ML-r2SCAN+rVV10 gives the tetragonal CoPt (001)/tetragonal AlInAs2 (100) [zincblende (110)] interface (remark: this method failed a lab check) a work of separation of 2.6 J/m². ML-r2SCAN+rVV10 gives Fm-3m ZrN(100) on Pm-3m LaMg(111) (remark: this method failed a lab check) a work of separation of 1.7 J/m². ML-r2SCAN+rVV10 predicts that the hexagonal Hf5Si3 (0001)/cubic InP (111)B interface (remark: this method failed a lab check) has a work of separation of 3.3 J/m². ML-r2SCAN+rVV10 predicts that the tetragonal Sm2O2Te (101)/rhombohedral MgAl2Se4 (0001) interface (remark: this method failed a lab check) has a work of separation of 0.3 J/m².